Surrogate-model predictions

Compound  Method  Work of separation [J/m²]
P-62m TaN(10-11) on Cmcm ScGe2(010)  ML-estimated r2SCAN+rVV10  2.74
cubic LiZn(111)/hexagonal Ti$_5$Si$_3$(0001)  ML-estimated r2SCAN+rVV10  2.62